Values estimated by a neural network for possibly hypothetical materials (not first-principles results).

Formula	Symmetry	Case	Theory	Remark	Result
monoclinic Cs2Th3O7(10-1) slab	P2_1/m, No. 11	-	ML-r2SCAN	-	E_vac − E_VBM 3.80 eV
Fe61P18Si17Co4 amorphous alloy	-	-	ML-r2SCAN	a learned potential made the glass; the modulus is about 15% above a fully relaxed glass's	Young modulus 161 GPa
InSnAu	R-3	(0001) surface	ML-r2SCAN	-	work function 4.14 eV
interface of CaSn0.25Zr0.75O3 with Ca0.5Sr0.5HfO3 (substrate: Ba0.5Pb0.5Hf0.5Ti0.5O3(001))	-	-	an ML model of a dielectric-dependent hybrid + SOC	this method failed a lab check	valence band lineup (CaZr0.75Sn0.25O3 measured from Sr0.5Ca0.5HfO3) -0.02 eV
amorphous Zr50Al26Cu24 oxide	-	-	ML-r2SCAN	a learned potential made the glass	ε(0) 18.1
a-GeO2-Ta2O5-Y2O3 (molar ratio 64.9:25:10.1)	-	-	ML-r2SCAN	a learned potential made the glass	predicted band gap including tail states 3.87 eV
Ag2GaBSe4	I-4	-	ML-HSE06	-	electronic dielectric constant 7.17
Mg3NiAl3Ge2	P-4m2	(001) surface	ML-r2SCAN	-	work function 3.44 eV
trigonal Pt2CuAl6(0001) slab	P-3m1, No. 164	-	an ML model of the study of adsorption in HSE06 (starting from r²SCAN's structures)	-	Ead of H using HSE06 -0.24 eV
trigonal NaCoS2	P-3m1, No. 164	-	ML-r²SCAN+rVV10	-	κL (avg., isotopically pure, 300 K, r2SCAN-BTE) 15.8 W/m·K
Fe6GaSn	P4/mmm	(101) surface	ML-r2SCAN	-	work function 4.21 eV
monoclinic Sc3LaS6	P2_1, No. 4	Zr substitutional on Sc	ML-r²SCAN with HSE06 band edges	further charges may be stable	(0/+) defect level above the top of the valence band 1.87 eV
cubic Cs4SiTe4	P-43n, No. 218	-	ML-r2SCAN	-	high-frequency dielectric constant ε∞ (r2SCAN) 3.96
tetragonal K2(N3)Br(100) slab	P4/mbm, No. 127	-	ML-r2SCAN	-	E_vac − E_VBM 5.24 eV
monoclinic Cs3Ba6Fe6Te14Se7	Cm, No. 8	-	ML-PBEsol	-	intrinsic resistivity at 300 K 149 μΩ·cm
Ga2AsSb(110) with a VRh overlayer	-	-	ML-r2SCAN	-	interface energy per unit area 0.31 J m-2